Approximate values from a learned model for real and hypothetical materials (not calculations).

- CuRhSe2S2 (P21/c): ML-rev-vdW-DF2 density of states at the Fermi level 0.371 per eV per atom
- LuTi3N (Pm-3m): ML-DFT-r2SCAN density of states at the Fermi level 0.85 per eV per atom
- ScMoMn4 (No. 216): ML-revTPSS density of states at the Fermi level 1.47 per eV per atom
- TaTe7AsPdPt (No. 166): ML-r²SCAN+rVV10 density of states at the Fermi level 0.382 per eV per atom
- AgSr3Te4 (No. 84): ML-r²SCAN+rVV10 density of states at the Fermi level 0.356 per eV per atom
- MgNiPtAl (No. 216): ML-DFT-r2SCAN density of states at the Fermi level 0.466 per eV per atom
- MgRhBi (No. 194): ML-r²SCAN+rVV10 density of states at the Fermi level 0.451 per eV per atom
- Y24NbIn3Si12S (No. 187): ML-r²SCAN+rVV10 density of states at the Fermi level 0.514 per eV per atom